# Learned estimates of DFT results for real and hypothetical materials (not calculations)

Within ML-DFT (r2SCAN), Sb2 Se9 Sn4 Ti2 (space group P-4m2) is found to have an electronic density of states at the Fermi level N(EF) of 0.171 per eV per atom.
intermetallic HfRhZnAl (space group F-43m) was studied in ML-DFT (r2SCAN), where its electronic density of states at the Fermi level N(EF) equals 0.253 per eV per atom.
intermetallic Nb2Pd3Pt4 (space group C2/m) was studied in ML-DFT (r2SCAN), where its electronic density of states at the Fermi level N(EF) equals 0.546 per eV per atom.
Within ML-DFT (r2SCAN), intermetallic Nd2Co3Ga (space group Cmcm) is found to have an electronic density of states at the Fermi level N(EF) of 0.652 per eV per atom.
intermetallic Mg3Ta8Cu15Ni4 (space group P-1) was studied in ML-DFT (r2SCAN), where its electronic density of states at the Fermi level N(EF) equals 0.532 per eV per atom.
Within ML-DFT (r2SCAN), Ta3Co5 (space group Cmmm) is found to have an electronic density of states at the Fermi level N(EF) of 0.475 per eV per atom.
intermetallic ScPdZn11 (space group C2/m) was studied in ML-DFT (r2SCAN), where its electronic density of states at the Fermi level N(EF) equals 0.332 per eV per atom.
Within ML-DFT (r2SCAN), As6 Ga7 Pt5 Y9 (space group Cmmm) is found to have an electronic density of states at the Fermi level N(EF) of 0.255 per eV per atom.
RhTi4S8 (rhodium titanium sulfide) (space group C2/m) was studied in ML-DFT (r2SCAN), where its electronic density of states at the Fermi level N(EF) equals 0.423 per eV per atom.
Within ML-DFT (r2SCAN), La2Sc (space group Pnma) is found to have an electronic density of states at the Fermi level N(EF) of 1.28 per eV per atom.
Ba3Ag3As2 (space group Cmcm) was studied in ML-DFT (r2SCAN), where its electronic density of states at the Fermi level N(EF) equals 0.328 per eV per atom.
Yb3AuZn3Ge2 (ytterbium gold zinc germanide) (space group P-62m) was studied in ML-DFT (r2SCAN), where its electronic density of states at the Fermi level N(EF) equals 0.81 per eV per atom.
Within ML-DFT (r2SCAN), intermetallic Mg40Sn10Pd2Au3 (space group Immm) is found to have an electronic density of states at the Fermi level N(EF) of 0.241 per eV per atom.
Be3 Ca2 Ga2 Mn1 Rh4 (space group Pc) was studied in ML-DFT (r2SCAN), where its electronic density of states at the Fermi level N(EF) equals 0.310 per eV per atom.
intermetallic MgPt8In2 (space group C2/m) was studied in ML-DFT (r2SCAN), where its electronic density of states at the Fermi level N(EF) equals 0.683 per eV per atom.
Ag16 Cu3 Ge9 Sn3 Zn1 (space group C2/m) was studied in ML-DFT (r2SCAN), where its electronic density of states at the Fermi level N(EF) equals 0.296 per eV per atom.
intermetallic Pd5Al2 (space group Cmmm) was studied in ML-DFT (r2SCAN), where its electronic density of states at the Fermi level N(EF) equals 0.279 per eV per atom.
Tb3VAl3Ge2 (terbium vanadium aluminum germanide) (space group P-62m) was studied in ML-DFT (r2SCAN), where its electronic density of states at the Fermi level N(EF) equals 0.251 per eV per atom.
Within ML-DFT (r2SCAN), O1 Sc1 Te1 Y1 (space group R3m) is found to have an electronic density of states at the Fermi level N(EF) of 0.129 per eV per atom.
Sc4In3Co4Cu2Ni6Rh (space group R-3m) was studied in ML-DFT (r2SCAN), where its electronic density of states at the Fermi level N(EF) equals 0.509 per eV per atom.
Within ML-DFT (r2SCAN), Nb5Ni4As4 (niobium nickel arsenide) (space group I4/m) is found to have an electronic density of states at the Fermi level N(EF) of 0.444 per eV per atom.
Within ML-DFT (r2SCAN), intermetallic HfSc4Ti3Ni5 (space group C2) is found to have an electronic density of states at the Fermi level N(EF) of 0.85 per eV per atom.
LiCa2RhH5 (lithium calcium rhodium hydride) (space group P4/mmm) was studied in ML-DFT (r2SCAN), where its electronic density of states at the Fermi level N(EF) equals 0.113 per eV per atom.
Cr2Ni4ZnP3 (chromium nickel zinc phosphide) (space group P-4m2) was studied in ML-DFT (r2SCAN), where its electronic density of states at the Fermi level N(EF) equals 0.422 per eV per atom.